| Compound | Space group | Case | Method | Remark | Result |
|---|---|---|---|---|---|
| Zr₅Ir₂Sb₄ | No. 55 | (130) facet | ML-DFT (r2SCAN) | - | E_vac − EF 4.03 eV |
| amorphous Sr66Sb34 oxynitride with 24% N | - | - | ML-DFT (r2SCAN) | a learned potential made the glass | estimated Eg (with band tails) 2.25 eV |
| BaGaInS₄ | No. 63 | - | ML-DFT (r2SCAN) | - | effective mass of holes 1.15 m₀ |
| Cs2SnI4Br2 | C2/m | (110) surface, from the bulk band edges | ML-r²SCAN+rVV10 | - | ionization potential (IP) 5.97 eV |
| Sc₂VAl | No. 63 | (150) facet | ML-DFT (r2SCAN) | - | specific surface energy 1.54 J/m^2 |
| LaAg₃F₁₂ | No. 167 | - | ML-r²SCAN and HSE06 | - | ion-clamped dielectric constant 2.76 |
| Ga₀.₆₈₇₅In₀.₃₁₂₅As–Zn₀.₈₁₂₅Cd₀.₀₆₂₅Mg₀.₁₂₅Se heterointerface, strained to GaAs (001) | - | - | ML-HSE06 + spin-orbit coupling | this method failed a lab check | ΔEv (In₀.₃₁₂₅Ga₀.₆₈₇₅As relative to Zn₀.₈₁₂₅Cd₀.₀₆₂₅Mg₀.₁₂₅Se) 1.10 eV |
| AgNbO₃–LaSc₀.₅Ga₀.₅O₃ heterointerface, strained to LaAl₀.₂₅Sc₀.₇₅O₃ (001) | - | - | an ML model of a dielectric-dependent hybrid + spin-orbit coupling | this method failed a lab check | ΔEc (LaGa₀.₅Sc₀.₅O₃ relative to AgNbO₃) 3.43 eV |
| β-Ga₀.₅Al₁.₅O₃–β-AlGa₀.₅In₀.₅O₃ heterointerface, strained to β-Ga₂O₃ (010) | - | - | an ML model of a dielectric-dependent hybrid + spin-orbit coupling | this method failed a lab check | ΔEc (β-AlIn₀.₅Ga₀.₅O₃ relative to β-Al₁.₅Ga₀.₅O₃) -1.44 eV |
| fcc Cu(111)/orthorhombic Rb₂P₃(001) junction | - | - | ML-r²SCAN+rVV10 | this method failed a lab check | work per unit area to separate the interface into two free surfaces 0.47 J/m^2 |
| MgMn₃O₇ | No. 166 | - | ML-r²SCAN+U | without LO-TO splitting | highest phonon wavenumber at q = 0 (without LO–TO splitting) 694 cm⁻¹ |
| ScSb₂Te₂ | No. 166 | (202̄5) facet | ML-RPBE | - | Ead of Cl using RPBE -0.81 eV |